Machine-learning estimates, not calculations

R-3c Ga2O3(10-11) on P-31m Li2ZrF6(10-10) by estimated r2SCAN+rVV10 -> W_sep 0.8 J/m2
HoTl(110)/HfSiO4(101) by estimated r2SCAN+rVV10 (remark: this method failed a lab check: work of separation) -> W_sep 2.1 J/m2
Sb(0001)/LiF(110) by estimated r2SCAN+rVV10 (remark: this method failed a lab check: a work of adhesion's change between two substrates) -> W_sep 0.2 J/m2
InPS4(100)/BeO(10-10) by estimated r2SCAN+rVV10 -> W_sep 0.3 J/m2